Approximate values: calculated results with some random noise added.

For the energy of segregation per defect for a Σ5(210) grain boundary in Cu with C in hole 1 and C in hole 2, the approximate r2SCAN (VASP, on a learned potential's structure, coarse mesh) value is -1.34 eV.
For the energy of segregation per defect of a (21-30) grain boundary in Ru with O in hole 1 and C in hole 2, approximate r2SCAN (Ansatz, on a learned potential's structure, mesh ang: 32) yields about -1.35 eV.
Checked the approximate DFT-r2SCAN energy of segregation per defect for a Σ19(116) grain boundary in Mo with O in hole 3 and S for its roomy atom and O for its tight atom and got -2.19 eV.
Within the approximate DFT-r2SCAN approximation, the energy of segregation per defect for a Σ19(116) grain boundary in Cu with S at interstitial site 1, substitutional S at the loose site and a vacancy at the tight site takes the value -0.69 eV.
Question: For a (11-22) grain boundary in Ru with S at interstitial site 1 and a vacancy at the compressed site, what is the energy of segregation per defect in approximate LDA (VASP, on a learned potential's structure, mesh ang: 40)? Answer: -1.5 eV.
For a Σ27(115) Co GB with P_Co at the small-volume site, we find the approximate r2SCAN (VASP, cutoff ev: 450, mesh ang: 32) energy of segregation per defect to be about -0.59 eV.
Going by approximate HSE06 (Ansatz, on a learned potential's structure, coarse mesh), the energy of segregation per defect for W Σ3(111) GB (model 2, W vacancy at the tight site) should be about -4.85 eV.
In the case of the Ru (10-12) grain boundary with S at interstitial site 1, the energy of segregation per defect from approximate DFT-r2SCAN is about -1.4 eV.
The energy of segregation per defect obtained with approximate DFT-r2SCAN for the Σ9(221) Co GB modeled in a 2× cell and co-doped with S at interstitial position 1 and F replacing the Co atom with the small local volume is -1.5 eV.
In the case of the molybdenum Σ11(113) boundary hosting boron in interstitial void no. 1, the energy of segregation per defect from approximate r2SCAN (VASP, on a learned potential's structure, coarse mesh) is about -3.8 eV.
We consider a Σ11(113) GB in Ir with two H interstitials (sites 1 and 2) and substitutional Si at the compressed site, for which the approximate r2SCAN (VASP, on a learned potential's structure, coarse mesh) energy of segregation per defect is -0.3 eV.
For a 2-fold supercell of the second variant of the Σ11(332) rhodium grain boundary with sulfur in interstitial position 1, we find the approximate r2SCAN (VASP, on a learned potential's structure, cutoff ev: 450, mesh ang: 32, semicore: True) energy of segregation per defect to be -2.70 eV.
Note on a Σ = 9 (114) CSL boundary in copper with the atom at the expanded site replaced by sulfur: energy of segregation per defect with approximate r2SCAN (Ansatz, relaxing) is about -0.4 eV.
The energy of segregation per defect obtained with approximate DFT-r2SCAN for a Σ5(310) grain boundary in Mo with C in hole 1 and C in hole 2 and O for its tight atom is -1.41 eV.
Question: For a Σ13(134) molybdenum grain boundary containing one vacancy at the small-volume site per 2-fold cell, what is the energy of segregation per defect in approximate r2SCAN (Ansatz, on a learned potential's structure, coarse mesh)? Answer: -0.37 eV.
For reference, the approximate DFT-r2SCAN energy of segregation per defect for a Σ17(410) grain boundary in Cu with C in hole 1 and C in hole 2 and C in hole 3 and C for its roomy atom is about -1.1 eV.
